Estimates for ideal, clean interfaces

According to ML-estimated r2SCAN+rVV10, cubic PtP2(100) with a cubic GaAs(100) overlayer has a separation work of 1.88 J m-2.

According to ML-estimated r2SCAN+rVV10, trigonal Er2O2Se(0001) with a cubic TbNiSb(100) overlayer has a separation work of 1.38 J m-2.

At the ML-estimated r2SCAN+rVV10 level, the Pb(001)/Al-terminated 312 MAX-structured Ti3AlC2(0001) interface (remark: this method has passed no lab check, and failed one on pairs that react) shows an ideal work of separation (W_sep) of 1.23 J m-2.

At the ML-estimated r2SCAN+rVV10 level, the Rh(001)/tugarinovite-structured WO2(100) interface (remark: this method has passed no lab check, and failed one on pairs that react) shows an ideal work of separation (W_sep) of 2.41 J m-2.

According to ML-estimated r2SCAN+rVV10, P63/mmc Ti(0001) on Fm-3m PaAs(100) has a separation work of 3.1 J m-2.

According to ML-estimated r2SCAN+rVV10, tetragonal RbAlF4(001) with a tetragonal Nb5Si3(100) overlayer (remark: this method failed a lab check: work of separation) has a separation work of 0.26 J m-2.

At the ML-estimated r2SCAN+rVV10 level, rhombohedral RhF3(01-12) with a hexagonal NbSi2(10-11) overlayer (remark: this method failed a lab check: work of separation) shows a separation work of 2.67 J m-2.

At the ML-estimated r2SCAN+rVV10 level, rocksaline MgMoN2(10-12) with an orthorhombic BaTiO3(100) overlayer shows a separation work of 1.94 J m-2.

At the ML-estimated r2SCAN+rVV10 level, P-3m1 Ni2In3(10-10) on P63/mmc LaSeF(10-12) (remark: this method failed a lab check: work of separation) shows a separation work of 1.2 J m-2.

According to ML-estimated r2SCAN+rVV10, tetragonal Sr2ZnN2(001) with a tetragonal CuInS2(101) overlayer has a separation work of 0.59 J m-2.

At the ML-estimated r2SCAN+rVV10 level, rhombohedral CrBr3(0001) with an orthorhombic Nb5B6(010) overlayer (remark: this method failed a lab check: work of separation) shows a separation work of 0.92 J m-2.

At the ML-estimated r2SCAN+rVV10 level, tetragonal BAsO4(100) with a pyrite-type PdSb2(110) overlayer (remark: this method failed a lab check: work of separation) shows a separation work of 0.57 J m-2.